Estimated by a model fitted to DFT

crystal; theory; remark; W_sep [J/m²]
Fe₂B (211) deposited on YbPd (111); estimated r2SCAN+rVV10; -; 2.6
Pt (100) deposited on ferroelectric orthorhombic HfO₂ (100); estimated r2SCAN+rVV10; this method failed a lab check: work of separation; 1.5
β-W (111) deposited on PtSe₂ (0001); estimated r2SCAN+rVV10; -; 2.7
P-6m2 TaN(10-11) on Pm-3m HoRh(110); estimated r2SCAN+rVV10; -; 3.5